W2Ga (I4/mcm), (112) surface; ML-r²SCAN; surface energy 2.43 J/m2
C₉H₁₂OS₅ (P3̄1m, No. 162); ML-r²SCAN+rVV10; effective mass of a hole (m*h) 6.0 m_0
cubic TiN(100) contact on hexagonal CaIn₂P₂(0001), fit 2; ML-r²SCAN+rVV10 with HSE06 band edges (remark: this method failed a lab check); n-SBH 1.16 eV
amorphous Ru27Al27Hf23B23 oxynitride with 33% N; ML-r²SCAN+rVV10 (remark: a learned potential made the glass); E-modulus 131 GPa